Predictions of a model fitted to DFT for materials that may not exist (not calculations)

[ML-r2SCAN] HfB3Mo8N4 (Pmmm), (016) surface: surface energy = 2.5 J/m²
[ML-r2SCAN] Mg4Co5Hg2 (P-62m): energy of formation = 0.1 eV per atom
[ML-r2SCAN+rVV10 with HSE06 band edges] monolayer TiS3 on Ni(100) (remark: this method failed a lab check): electron barrier = 0.1 eV
[ML-r2SCAN] YCu3Ge12Pd4 (Pmm2) (remark: without LO-TO splitting): top optical phonon = 268 cm⁻¹
[ML-r2SCAN+rVV10] CuAu(101) on MgGa2O4(001) (spinel structure) (remark: this method failed a lab check): work of separation = 0.8 J/m²
[ML-r2SCAN] NH4HS2O7 (P21/c), evaluated at temperature T = 300 K: isotopically pure lattice thermal conductivity = 1.3 W/(m K)
[ML-HSE06 + spin-orbit coupling] ZnO/AlGaN (81.25% Al), coherently strained to (0001)-oriented ZnO (remark: this method failed a lab check): electron barrier from the first layer into the second = 1.3 eV
[ML-HSE06] LaAlO3 (Pm-3m), (100)-oriented surface, from the bulk band edges: ionization potential = 5.4 eV